Estimates for ideal, clean interfaces

bcc Mo(110)/bcc Cr(110) by surrogate r2SCAN+rVV10 → separation work 4.7 J m-2
fcc Cu(100)/rhombohedral ZnSnF₆(11-20) by surrogate r2SCAN+rVV10 (remark: this method failed a lab check: work of separation) → separation work 0.9 J m-2
Cmcm SrSn(111) on Im-3m Mo(110) by surrogate r2SCAN+rVV10 → separation work 2.4 J m-2
P63/mmc Hf(0001) on Fm-3m NaCl(100) by surrogate r2SCAN+rVV10 (remark: this method failed a lab check: work of separation) → separation work 0.4 J m-2